# Surrogate-model predictions for real and hypothetical materials (not first-principles results)

Task: estimate the ML-r²SCAN result for Al₂Pt₅Ti₂ (C2/m, No. 12).
Answer: reflectance at 450 nm 51.3 %

Task: estimate the ML-r²SCAN result for YTiNi2Sb2 (P63/mmc).
Answer: L* 73.3

Task: estimate the ML-r²SCAN result for BaNi2MgSn (P4/nmm).
Answer: luminous transmittance of a 10 nm thick film 36.6 %

Task: estimate the ML-r²SCAN result for AuPd₄Sr (P4/mmm, No. 123).
Answer: ρλ along the worst axis 18.8 ×10⁻¹⁶ Ω m²